# Values estimated by a neural network for materials that may not exist (not simulated directly)

formula & space group & case & theory & remark & result \\
\hline
ScZr2N3 & Pnma & (101) surface plane & ML-r²SCAN & - & surface energy per unit area 1.73 J/m^2 \\
amorphous Zn0.67Si0.33O1.33 & - & - & ML-r2SCAN+rVV10 & a learned potential made the glass & E_form -2.16 eV per atom \\
In0.3125Ga0.6875As0.375Sb0.625/Ga0.9375In0.0625Sb interface, pseudomorphic on AlSb(110) & - & - & ML-HSE06 + spin-orbit coupling & this method failed a lab check & valence band offset of the first layer with respect to the second layer -0.13 eV \\
Ti2Mn & Cmcm & - & ML-r²SCAN & - & plasma frequency 3.50 eV \\
BiHfSbO6 & P312 & - & ML-r2SCAN+rVV10 & - & enthalpy of formation -2.27 eV per atom \\
I41/amd Sn(110) on P-3m1 SrZn2Sb2(0001) & - & - & ML-r2SCAN+rVV10 & this method failed a lab check & interfacial work of separation 0.77 J/m^2 \\
AlTi15O32 & P-4m2 & - & ML-r²SCAN & - & estimated band-gap energy 0.00 eV \\
Ir & Fm-3m & (111) surface plane & ML-RPBE & - & hydrogen adsorption energy calculated with the RPBE functional -0.30 eV \\
X1 oxyorthosilicate-type La2SiO5(100)–Rh(111) interface & - & - & ML-r2SCAN+rVV10 with HSE06 band edges & - & n-type Schottky barrier height 3.17 eV \\
amorphous Hf80Lu20 oxide & - & - & ML-r2SCAN with HSE06's shift & a learned potential made the glass; this method failed a lab check & estimated Tauc band gap 5.49 eV \\
scheelite-type SrMoO4(112)–Sb(0001) interface & - & - & ML-r2SCAN+rVV10 & this method failed a lab check & interfacial work of separation 0.33 J/m^2 \\
SrCoCr4O8 & F-43m & - & ML-r2SCAN+U and HSE06 & - & optical dielectric constant 4.49 \\